Ca2Pt4ZnAl3 [P-4m2] / ML-r2SCAN meta-GGA / absorption of a small sphere in water (400 to 700 nm): 25.4 μm²/μm³
NaFeBr3 [Cmcm] / ML-r²SCAN+rVV10 / cohesive energy: 3.22 eV/atom
Mo2Al [I4_1/amd] / ML-r2SCAN meta-GGA / sunlight absorbed by an opaque piece: 42.0 %
V2O5 [Cmmm] / ML-HSE06 hybrid DFT / predicted least direct gap with spin-orbit coupling: 3.29 eV